Estimates, from a fitted model

Columns: ML-estimated band gap E_g [electron volts]; ML-estimated heat conductivity [W m⁻¹ K⁻¹]; ML-estimated bulk modulus B [gigapascals]; ML-estimated mean atomic volume [Å^3]
BaSiP₂, 1.85 4.0 55 24.7
KNaH₆Te₀.₈W₀.₂O₆, 4.54 1.1 26.8 11.14
Gd₄Te₃O₄, 1.26 5.7 74 20.9
Ag₂SiS₃, 2.77 0.27 54 21.0
Cs₃InSe₃, 2.82 0.51 15.1 40.2
CdBiSe₁.₉Te₀.₁I, 1.36 0.47 30.8 29.3
B6As2C3, 2.20 52 153 9.84
CdGa₃AgS₆, 2.83 1.3 51 22.0
Ba₃GeDy₂Se₈, 1.99 0.63 43.0 28.8
RbCa₀.₉₈Tm₀.₀₂Cl₃, 7.78 1.5 23.7 30.6
Cu0.59Ga0.575Ge0.21Te0.21S2 (I-42d), 1.81 1.4 49.3 21.1
Hg₅As₂O₁₀, 2.73 2.3 73 14.66
Cs₆ZnSe₄ (P6₃mc, No. 186), 2.80 0.54 16.5 40.8
Cd₀.₈₉Zn₀.₁₁O (Fm3̄m, No. 225), 2.59 4.3 149 12.75
Hg2SiSe4, 1.61 0.62 40.9 25.6
KPr₀.₈Nd₀.₂SiS₄, 3.41 1.0 29.5 25.2